Estimates, from a fitted model

# ML-estimated enthalpy of formation [eV per atom]; ML-estimated bulk modulus [GPa]; ML-estimated volume per atom [Å³]; ML-estimated thermal conductivity [W/(m K)]; ML-estimated H_V [GPa]
Sr3W2O9 -2.87, 100, 13.16, 1.83, 5.8
GdMo2Ni10 -0.17, 190, 12.72, 17.8, 5.3
Na3MoN3 -0.47, 50, 15.25, 4.07, 3.21
Ba3Bi2 -1.07, 29, 43.9, 0.88, 1.12
Ce2MnSi3 -0.73, 90, 20.2, 2.53, 6.7
FeH2SeO5 (No. 15) -1.13, 46, 10.85, 2.91, 3.33
Rb8Zr3SiCl24 -2.16, 14, 28.9, 0.59, 0.97
F10Na3Ni2Sb -2.54, 52, 13.02, 1.31, 1.97
Fe0.5Hg0.5S1.33 -0.42, 41, 21.2, 1.75, 1.69
CaNaNO4 (Pna21) -1.68, 44, 12.84, 1.99, 1.20
FeW (No. 221) 0.07, 280, 13.30, 19.5, 9.9
AgCl6PrRb2 -2.13, 24, 30.4, 0.457, 0.78
MgH2Cl2S -1.19, 18, 18.28, 1.81, 0.91
AsPd -0.40, 120, 16.76, 19.2, 3.34
SmAsPt2O8 -1.62, 140, 12.96, 5.3, 8.1
Ti0.92Mn0.08O2 -3.17, 200, 10.75, 5.5, 7.9
Mn2Mo3O13 -1.89, 44, 15.00, 3.12, 5.0
Sr5Pd2O9 -2.26, 110, 14.21, 2.52, 6.7
Li2PbF4 -2.76, 43, 12.60, 1.35, 1.71
Ga50N2 -0.03, 62, 18.80, 26.7, 2.55
Eu2Se3O12 -1.68, 50, 14.70, 3.16, 3.95
CsSe -1.15, 14, 43.9, 0.69, 0.63
CdN 0.41, 100, 14.43, 7.8, 3.74
Mo0.08Ta0.92F5 -3.24, 13, 14.77, 1.41, 2.29
GaMoPt2 -0.42, 230, 14.80, 20.1, 4.31
La3Zr2N6 -1.73, 140, 15.98, 4.28, 10.1
CoH2SeO5 -1.05, 47, 10.68, 2.29, 2.64
InCl3 -1.40, 13, 26.5, 1.69, 0.68
K2WF6 -2.91, 30, 15.55, 2.01, 2.23
PdGe4 -0.17, 100, 17.88, 19.8, 4.31
KAl(GeO3)2 -2.41, 80, 12.98, 3.65, 8.6
Ag12Sb4S13 -0.21, 27, 22.1, 0.322, 1.13